Estimated by a model fitted to DFT

HfO$_2$ in P2$_1$/c, monoclinic, interstitial Cd (Cd$_{\mathrm{i}}$) diffusion, monoclinic, q = +2
functional: surrogate r2SCAN meta-GGA
migration barrier: 2.31 eV

hafnon (HfSiO$_4$), pair made of Y substituting for Hf and Ge substituting for Si (YHf–GeSi)
functional: ML-estimated HSE06 hybrid DFT
remark: shallow levels aren't counted
acceptor ionization energy (-1/0): 0.56 eV

W in Im-3m, C migration by the vacancy mechanism, bcc, on W's site, paired with a vacancy of W
functional: estimated r2SCAN meta-GGA
migration barrier: 1.94 eV

theta-Al$_2$O$_3$ in C2/m, monoclinic, pair made of Zn substituting for Al and N substituting for O (ZnAl–NO)
functional: ML-HSE06 hybrid DFT
pairing energy for E$_F$ = E$_v$ + E$_g$/2 (energy released on pairing): -0.5 eV